# A fitted model's guesses for real and hypothetical materials (not simulated directly)

Calculations on the Sr-terminated cubic perovskite-structured SrMoO₃ (001)/Ir (001) interface with ML-r2SCAN+rVV10 (remark: this method failed a lab check) yield an ideal work of separation of 2.02 J/m2.
Calculations on amorphous Ta₁₄.₈Te₁₃.₃Ge₂.₈O₆₉.₁ with ML-r2SCAN with HSE06's shift (remark: a learned potential made the glass; this method failed a lab check) yield a predicted optical band gap (Tauc) of 4.04 eV.
Calculations on Li on Ca's site in Ba2CaSi2O7 [P-421m] with ML-DD-RSH-CAM (remark: further charges may be stable) yield a (-/0) defect level above the top of the valence band of 2.65 eV.
With ML-HSE06, we obtain for AgCrHfS₄ [P2/m, #10] a predicted bandgap energy of 1.59 eV.
With ML-DD-RSH-CAM, we obtain for a Zn-on-Se antisite defect in ordered Zn₀.₅Mg₀.₅Se [I-42d, #122] (remark: further charges may be stable) a (0/+) defect level above the top of the valence band of 2.49 eV.
Calculations on Rb₄Ni₃F₁₀ [I4/mmm, #139] with ML-r2SCAN yield an average electron effective mass of 5.7 m_0.
Calculations on P4₂/nmc HfO₂ (100) covered by P-3m1 La₂O₃ (0001), lattice match 2 with ML-r2SCAN+rVV10 with HSE06 band edges yield a ΔEv (La₂O₃ relative to HfO₂) of 0.37 eV.
Calculations on lithium thioindate(110) surface [I-42d, #122] (from the bulk band edges) with ML-r2SCAN yield an ionization potential of 6.58 eV.
With ML-r2SCAN+rVV10, we obtain for Bi₂TeS₆ [C2/m, #12] a predicted bandgap energy of 0.70 eV.
Calculations on O-site I in SrCa₅O₆ [C2/m, #12] (growth conditions most conducive to defect formation) with ML-r2SCAN with HSE06 band edges (remark: further charges may be stable) yield a midgap formation energy of 2.24 eV.
With ML-r2SCAN+rVV10, we obtain for Sr₂SiSe₄S₃ [P2₁/c, #14] (remark: without LO-TO splitting) a highest phonon wavenumber at q = 0 (without LO–TO splitting) of 556 cm^-1.
With ML-r2SCAN, we obtain for NaCa₂As₂P [P2, #3] a formation energy per atom of -1.02 eV atom⁻¹.
Calculations on the (01-1) surface of Au2InAlSeS3 [P1] with ML-r2SCAN+rVV10 yield a γ_surf of 0.49 J/m2.
With ML-OFR2, we obtain for Mg₃Pt₃CuZn₂ [P-62m, #189] a formation energy per atom of -0.57 eV atom⁻¹.
Calculations on YCoSi [I4₁md, #109] with ML-r2SCAN yield an ωp of 2.10 eV.
Calculations on InBi₃Se₃ [R-3, #148] with ML-HSE06 yield a predicted bandgap energy of 0.00 eV.
Calculations on Y2Rh2Al [Immm] with ML-r2SCAN yield an ωp of 3.94 eV.
Calculations on CuCr₃S₅ [P-3, #147] with ML-r2SCAN+rVV10 yield a mean linear CTE at room temperature of 11.0 ppm/K.
With ML-r2SCAN+rVV10, we obtain for Tm₃Ag₃GeSe₇ [I-4m2, #119] a compression modulus of 67 GPa.
With an ML model of a dielectric-dependent hybrid with spin–orbit coupling, we obtain for the β-(AlₓGa₁₋ₓ)₂O₃ (x = 0.375)/β-Al₁.₅In₀.₂₅Ga₀.₂₅O₃ interface, coherently strained to (001)-oriented β-Al₀.₅In₀.₅GaO₃ (remark: this method failed a lab check) a ΔEc (β-Al₁.₅In₀.₂₅Ga₀.₂₅O₃ relative to β-Al₀.₇₅Ga₁.₂₅O₃) of 0.28 eV.
Calculations on VIr3 on SiGe(001) with ML-r2SCAN with HSE06 band edges (remark: this method failed a lab check) yield an Ec − EF at the interface of 0.77 eV.
Calculations on the β-Al₀.₂₅In₀.₂₅Ga₁.₅O₃/β-AlₓIn₁₋ₓGaO₃ (x = 0.5) interface, coherently strained to (010)-oriented β-Al₀.₅In₀.₅GaO₃ with an ML model of a dielectric-dependent hybrid with spin–orbit coupling (remark: this method failed a lab check) yield a ΔEc (β-Al₀.₅In₀.₅GaO₃ relative to β-Al₀.₂₅In₀.₂₅Ga₁.₅O₃) of -0.03 eV.
With ML-r2SCAN+rVV10 with HSE06 band edges, we obtain for the Sr vacancy in SrAu₂SnS₄ [Fmm2, #42] (growth conditions most conducive to defect formation) (remark: further charges may be stable) a midgap formation energy of 0.81 eV.
With ML-r2SCAN+rVV10, we obtain for C₁₀H₁₄N₂O₄S [P-1, #2] a hole mass of 9.2 m_0.